At the ML-PBEsol level, ZnMnZr₂ [No. 123] shows a ρ(300 K) of 44.1 μΩ-cm.
At the ML-r2SCAN level, Cu₁₂Co₃Al₅Ti₁₀ [No. 99] shows a ρ(300 K) of 51 μΩ-cm.
At the ML-PBEsol level, AlCoNiZn3 [I4/mmm] shows a ρ(300 K) of 11.8 μΩ-cm.
At the ML-r2SCAN level, Mn2Zn6Ge [C2/m] shows a ρ(300 K) of 33.0 μΩ-cm.
According to ML-r2SCAN, CrMo₁₄Nb [No. 123] has a ρ(300 K) of 8.7 μΩ-cm.
At the ML-r2SCAN level, BaNi₂ [No. 59] shows a ρ(300 K) of 38.0 μΩ-cm.
At the ML-r2SCAN level, HfCoGe [Pnma] shows a ρ(300 K) of 77 μΩ-cm.
At the ML-r2SCAN level, CoZrGe₂ [No. 63] shows a ρ(300 K) of 33.1 μΩ-cm.
At the ML-r2SCAN level, Zr4C5 [C2/m] shows a ρ(300 K) of 34.3 μΩ-cm.
At the ML-r2SCAN level, PdSi₃ [No. 36] shows a ρ(300 K) of 34.1 μΩ-cm.
According to ML-PBEsol, Ta5Pd [Cmmm] has a ρ(300 K) of 22.1 μΩ-cm.
According to ML-PBEsol, RhV₈ [No. 148] has a ρ(300 K) of 20.6 μΩ-cm.